# ML estimates for known or invented materials (not simulated directly)

When amorphous Al68Si18Co14 oxide is calculated with ML-r2SCAN+rVV10 (remark: a learned potential made the glass), the density is 3.26 g/cm³.